Approximate values from a learned model for materials that may not exist.

| crystal | method | remark | E_c(second layer) - E_c(first layer) [eV] |
|---|---|---|---|
| GaAs0.375Sb0.625/AlAs0.875Sb0.125 on Ir(001) | ML-HSE06+SOC | this method failed a lab check | -0.1 |
| junction between Mg₀.₁₈₇₅Cd₀.₈₁₂₅Se and In₀.₈₇₅Al₀.₁₂₅As₀.₅Sb₀.₅, (001) orientation, at the in-plane lattice constant of GaAs | ML-HSE06+SOC | this method failed a lab check | 0.1 |
| Si0.96875Sn0.03125/Ge on Si0.75Ge0.25(001) | ML-HSE06+SOC | this method failed a lab check | 0.5 |
| junction between In₀.₉₃₇₅Ga₀.₀₆₂₅As₀.₄₃₇₅P₀.₅₆₂₅ and Al₀.₆₂₅Ga₀.₃₇₅As₀.₆₂₅Sb₀.₃₇₅, (001) orientation, at the in-plane lattice constant of AlP | ML-HSE06+SOC | this method failed a lab check | 0.3 |
| junction between Ga₀.₄₃₇₅Al₀.₅₆₂₅Sb and In₀.₁₈₇₅Al₀.₈₁₂₅As₀.₃₇₅Sb₀.₆₂₅, (001) orientation, at the in-plane lattice constant of InP₀.₃₁₂₅Sb₀.₆₈₇₅ | ML-HSE06+SOC | this method failed a lab check | 0.0 |
| junction between Ga₀.₆₈₇₅In₀.₃₁₂₅As and Ga₀.₇₅Al₀.₂₅As, (001) orientation, at the in-plane lattice constant of Al₀.₅Ga₀.₅P | ML-HSE06+SOC | this method failed a lab check | 0.4 |
| In0.4375Ga0.5625As/InAs on Al0.5Ga0.5As0.25Sb0.75(001) | ML-HSE06+SOC | this method failed a lab check | -0.1 |
| junction between Ga₀.₆₈₇₅Al₀.₃₁₂₅As and Ga₀.₅₆₂₅In₀.₄₃₇₅P, (001) orientation, at the in-plane lattice constant of AlAs₀.₇₅P₀.₂₅ | ML-HSE06+SOC | this method failed a lab check | -0.1 |
| junction between Ge and Cd₀.₃₇₅Mg₀.₆₂₅S₀.₇₅Se₀.₂₅, (001) orientation, at the in-plane lattice constant of ZnSe | ML-HSE06+SOC | this method failed a lab check | 0.0 |
| junction between Ga₀.₇₅In₀.₂₅As and In₀.₆₈₇₅Ga₀.₃₁₂₅As₀.₅P₀.₅, (001) orientation, at the in-plane lattice constant of InP | ML-HSE06+SOC | this method failed a lab check | 0.1 |
| junction between In₀.₀₆₂₅Al₀.₂₅Ga₀.₆₈₇₅N and Ga₀.₃₁₂₅Al₀.₆₈₇₅N, (0001) orientation, at the in-plane lattice constant of Al₀.₁₈₇₅Ga₀.₈₁₂₅N | ML-HSE06+SOC | this method failed a lab check | 0.7 |
| junction between InP₀.₈₁₂₅As₀.₁₈₇₅ and Al₀.₅Ga₀.₅As₀.₂₅Sb₀.₇₅, (001) orientation, at the in-plane lattice constant of InP | ML-HSE06+SOC | this method failed a lab check | 0.8 |